Crystal & Space group & Method & Imaginary part of the interband dielectric function at 1.5 eV \\
\hline
Cu$_2$LaCaGe$_4$ & Amm2, #38 & ML-r²SCAN & 20.4 \\
NbZr$_{12}$C$_7$ & R$\bar{3}$, #148 & ML-r²SCAN & 18.8 \\
Pd2Zn & Cmc21 & ML-r²SCAN & 26.6 \\
Rh$_2$HfB$_3$ & Cmcm, #63 & ML-r²SCAN & 25.2 \\
GaZnScY & F$\bar{4}$3m, #216 & ML-r²SCAN & 29.9 \\
AgPd$_4$Sr$_2$Sb$_3$ & P$\bar{4}$m2, #115 & ML-r²SCAN & 13.8 \\
Zr$_3$MgSb$_3$In$_2$ & Amm2, #38 & ML-r²SCAN & 22.4 \\
Al$_{12}$Sn$_8$Te$_9$Pt$_5$ & P2/m, #10 & ML-r²SCAN & 10.7 \\
Ge$_2$Pd$_6$Sn & C2/m, #12 & ML-r²SCAN & 20.0 \\
CaMgBa & Pmma, #51 & ML-r²SCAN & 13.1 \\
Sn$_8$Cu$_4$Zn$_4$Y$_3$La$_3$ & Immm, #71 & ML-r²SCAN & 23.4 \\
Ni$_{10}$Cr$_3$MgY$_2$ & P4/mmm, #123 & ML-r²SCAN & 34.0 \\
Ru5PtGa6 & Pmmm & ML-r²SCAN & 7.0 \\
CuCaLaBa$_2$ & P4/mmm, #123 & ML-r²SCAN & 15.7 \\
MnV$_6$Si$_2$ & P$\bar{6}$2m, #189 & ML-r²SCAN & 35.7 \\
Co$_2$CaGe$_2$ & I4/mmm, #139 & ML-r²SCAN & 15.9 \\
Pt$_6$PdNi & Amm2, #38 & ML-r²SCAN & 33.3 \\
VLi$_4$Ta$_5$ & P4/mmm, #123 & ML-r²SCAN & 26.5 \\
Au$_2$Sc$_3$Ge$_4$ & C2/m, #12 & ML-r²SCAN & 24.9 \\
PdZrZn & Pm & ML-r²SCAN & 25.9 \\
Ga$_2$Ni$_2$Cr & Pmma, #51 & ML-r²SCAN & 26.1 \\
Sr$_2$Fe$_9$Si$_3$Au & I4/mmm, #139 & ML-r²SCAN & 22.1 \\
In$_6$Cr$_{10}$ScZrSe$_5$ & P6$_3$/mcm, #193 & ML-r²SCAN & 19.5 \\
N2WCu3 & R-3m & ML-r²SCAN & 11.7 \\